Compound  Symmetry  Case  Functional  Remark  Result
AgCu2PS4(010) [Pmn2_1]/GaAs(110) [F-43m] interface  -  -  ML-r2SCAN+rVV10  this method failed a lab check  work of separation W_sep 0.46 J m-2
Mg2SeTe  P-4m2  Te-on-Mg antisite (Te_{Mg})  ML-DFT-HSE06  further charges may be stable  (0/-1) level relative to the valence band maximum 2.02 eV
Zr3V6Si2O25  R3m  -  ML-DFT-r2SCAN  -  effective mass of holes 7.0 m0
melt-quenched amorphous aluminum hafnium oxynitride (Al0.51Hf0.49O1.617N0.085)  -  -  ML-DFT-r2SCAN  a learned potential made the glass  static dielectric constant 14.2
La2Ti2SiO9(31-2)  C2/m  from the bulk band edges  ML-DFT-HSE06  -  ionization potential 7.49 eV
Ca3Hf2NbN6  C2/m  -  ML-DFT-r2SCAN  -  plasma frequency ωp 3.51 eV
Mg2Ir3AgSn4  P-4m2  -  ML-DFT-r2SCAN  -  plasma frequency ωp 3.94 eV
BaCa2MgSi2O8  P-3m1  missing Mg atom (v_{Mg}), in the growth limit that most favours this defect  ML-r2SCAN with HSE06 band edges  further charges may be stable  energy of defect formation with the Fermi level at the gap centre -0.05 eV
Mn12Fe3Si8  P6/mmm  -  ML-DFT-r2SCAN  -  compression modulus 145 GPa
melt-quenched amorphous Ti0.48Si0.27Zn0.25Ox  -  -  ML-r2SCAN+rVV10  a learned potential made the glass  mass density 3.71 g/cm3
AuScW2O8  P2/c  -  ML-DFT-r2SCAN  -  estimated electronic band gap 1.69 eV
HfScRe7N14  Amm2  neutral N vacancy, N-rich  ML-DFT-r2SCAN  -  E_form 1.06 eV
P63/mmc V2AlC(0001) on P63mc GaN(10-10)  -  -  ML-r2SCAN+rVV10 with HSE06 band edges  this method failed a lab check  Schottky barrier Φn 0.89 eV
In0.0625Al0.75Ga0.1875Sb/Ga0.0625In0.9375P heterojunction, strained to GaAs (001)  -  -  ML-HSE06 + spin-orbit coupling  this method failed a lab check  valence band offset ΔEv (positive if lower in In0.9375Ga0.0625P) 1.17 eV
ThNbGe2  Pnma  -  ML-DFT-PBEsol  -  bulk resistivity at room temperature 66 μΩ-cm
ScPdSb  F-43m  neutral missing Pd atom (v_{Pd}), Pd-rich  ML-DFT-r2SCAN  -  E_form 1.75 eV
ScNiSi on ZnO(0001)  -  -  ML-r2SCAN with HSE06 band edges  this method failed a lab check  Schottky barrier Φn -0.70 eV
In0.5Al0.5As0.375P0.625/Al0.125Ga0.875As0.9375Sb0.0625 heterojunction, strained to Ge (110)  -  -  ML-HSE06 + spin-orbit coupling  this method failed a lab check  conduction band offset ΔEc (positive if lower in In0.5Al0.5As0.375P0.625) -0.03 eV
Sr4Co2Pt3Rh4  P-4m2  -  ML-DFT-r2SCAN  -  formation energy -0.38 eV/atom
Ca4SnP4  P4_2/nmc  300 K  ML-DFT-r2SCAN  -  κL (isotopically pure) 3.01 W/(m·K)
Cs5V3Ag10Ge3O21  R3  -  ML-DFT-r2SCAN  -  compression modulus 42.0 GPa
orthorhombic CoP(011)  -  -  ML-DFT-r2SCAN  -  ΔE_ads(NH3) at the r²SCAN level -0.90 eV
Zr7TiNi8BAs7  Pm  -  ML-DFT-r2SCAN  -  compression modulus 165 GPa
Mo(110)–TaSi2(0001) interface  -  -  ML-r2SCAN+rVV10  this method failed a lab check  work of separation W_sep 5.16 J m-2